Estimated by a model fitted to DFT

Crystal  Theory  Remark  Work per unit area to separate the interface into two free surfaces [J/m2]
tetragonal Ta$_{3}$B$_{2}$ (110)/cubic AlP (110) interface  ML-estimated r2SCAN+rVV10  this method failed a lab check: work of separation  2.9
cubic LaPt$_{2}$ (100)/tetragonal Sr$_{2}$ZnN$_{2}$ (001) interface  ML-estimated r2SCAN+rVV10  this method failed a lab check: work of separation  1.9
Im-3m Ta(110) on P-6m2 GaSe(0001)  ML-estimated r2SCAN+rVV10  this method failed a lab check: work of separation  1.8
orthorhombic TiSi (110)/cubic Pd$_{16}$S$_{7}$ (110) interface  ML-estimated r2SCAN+rVV10  -  3.4
tetragonal HfO$_{2}$ (101)/rhombohedral Bi$_{2}$Se$_{3}$ (0001) interface  ML-estimated r2SCAN+rVV10  -  0.3
Pm-3n Mo3Ga(110) on Fd-3m Bi2Ir2O7(110)  ML-estimated r2SCAN+rVV10  -  4.1
Pm-3m ScAl3(111) on Fm-3m Pt(110)  ML-estimated r2SCAN+rVV10  -  4.8
Fm-3m HfC(100) on Cc Cu2GeS3(010)  ML-estimated r2SCAN+rVV10  this method failed a lab check: work of separation  1.1
P213 PdGa(111) on Immm K2PtS2(011)  ML-estimated r2SCAN+rVV10  this method failed a lab check: work of separation  0.9
perovskite Ti$_{3}$AlC (100)/rhombohedral RbYS$_{2}$ (0001) interface  ML-estimated r2SCAN+rVV10  this method failed a lab check: work of separation  0.3
tetragonal Zr$_{2}$Si (101)/loellingite FeAs$_{2}$ (010) interface  ML-estimated r2SCAN+rVV10  this method failed a lab check: work of separation  3
marcasite-type NiSb$_{2}$ (010)/C15 YRh$_{2}$ (110) interface  ML-estimated r2SCAN+rVV10  -  2.7
cubic HfN (100)/cubic NbRuSb (100) interface  ML-estimated r2SCAN+rVV10  this method failed a lab check: work of separation  2.8
hexagonal PtSn (10$\bar{1}$0)/orthorhombic Pd$_{7}$Se$_{4}$ (110) interface  ML-estimated r2SCAN+rVV10  -  2
Fm-3m AgBr(110) on Pm-3m K3AuO(110)  ML-estimated r2SCAN+rVV10  -  0.7
antiperovskite Ti$_{3}$InN (100)/cubic ScAl$_{3}$ (111) interface  ML-estimated r2SCAN+rVV10  -  2.7